Approximate values from a learned model for known or invented materials.

[ML-r2SCAN] tetragonal ordered Zr2.5Ti0.5Zn2 (P4/mmm, no. 123): DOS at the Fermi level = 0.550 per eV per atom